formula  space group  case  method  remark  result
Y2TiO5 (31-1) surface  C2/c  -  ML-r2SCAN  -  surface energy 1.0 J/m²
Co32Si15B (11-1) surface  Cm  -  ML-r2SCAN  -  surface energy 2.2 J/m²
Fm-3m CaTe(100) on Pca21 SnO2(100)  -  -  ML-r2SCAN+rVV10 with HSE06 band edges  -  valence offset (film less substrate) 3.2 eV
crystalline Hf3TiC4 on amorphous Al2O3  -  -  ML-r2SCAN  a learned potential made the glass; this method failed a lab check  effective work function 4.7 eV
Mg8Hg3BeS12  P1  (3-12) surface  ML-r2SCAN  -  surface energy 0.5 J/m²
amorphous Ta44Si40Al16 oxynitride with 14% N  -  -  ML-r2SCAN  a learned potential made the glass  formation energy -2.6 eV/atom
SiTc on amorphous HfO2  -  -  ML-r2SCAN  a learned potential made the glass  unrelaxed work of separation 1.6 J/m²
CaCdSb2AsN  C2  -  ML-HSE06  -  estimated band gap 0.3 eV
amorphous As32Te52Se16  -  -  ML-r2SCAN with HSE06's shift  a learned potential made the glass; this method failed a lab check  estimated Tauc gap 0.8 eV
Ce2NiC2 (101) surface  C2/c  -  ML-RPBE  -  adsorption energy of O by RPBE -2.1 eV
Y4Si2IrPt3  C2/m  Si and Ir on each other's sites, charge: 0  ML-r2SCAN  -  energy to exchange two nearby atoms 1.3 eV
amorphous Sb12As6Ge82  -  -  an ML model of a learned potential  -  density 5.1 g/cm³
Hf7V6Co8P15  P2/m  -  ML-r2SCAN  -  estimated band gap 0.0 eV
BaTiO3/NaSbO3 on CaZrO3(001)  -  -  an ML model of a dielectric-dependent hybrid + spin-orbit coupling  this method failed a lab check  electron barrier from the first layer into the second -1.1 eV
a-SiO2 with an AgTc overlayer  -  -  ML-r2SCAN  a learned potential made the glass; this method failed a lab check  effective work function 3.9 eV
Ca2ZrTiO6  P21/c  -  ML-r2SCAN  -  shear modulus 102 GPa
Dy3La5O12 (10-1) surface  P2/m  -  ML-r2SCAN  4f levels left out  ionization energy 5.0 eV
MgBe3Se2O2 (01-1) surface  P-1  -  ML-r2SCAN  -  adsorption energy of N by r2SCAN 1.5 eV
BaCaLaAlSe5  Fmmm  -  ML-HSE06  -  estimated band gap 1.9 eV
a-HfO2 with a Ta3Zn overlayer  -  -  ML-r2SCAN  a learned potential made the glass  unrelaxed work of separation 2.4 J/m²
Si3Ni10Ge2S20  Fd-3m  -  ML-r2SCAN  -  hole mass 2.1 m_e
Th5Si3Zn (10-10) surface  P63/mcm  -  an ML model of the study of adsorption in HSE06 (starting from r2SCAN's structures)  -  adsorption energy of H by HSE06 -0.9 eV
ZnTe–MgSe1−xTex (x = 0.1875) heterointerface (substrate: ZnSe0.875Te0.125(001))  -  -  ML-HSE06 + spin-orbit coupling  this method failed a lab check  electron barrier from the first layer into the second -0.4 eV
Au3Ti on amorphous HfSiO4  -  -  ML-r2SCAN  a learned potential made the glass; this method failed a lab check  effective work function 4.4 eV